Estimates for ideal, clean interfaces

formula  theory  remark  work of separation [J/m²]
Fm-3m PtIn2(110) on I41/a HfGeO4(112)  estimated r2SCAN+rVV10  this method failed a lab check: work of separation  1.38
α-Ga(111) on a hexagonal SrAs(10-10) substrate  estimated r2SCAN+rVV10  this method failed a lab check: work of separation  1.39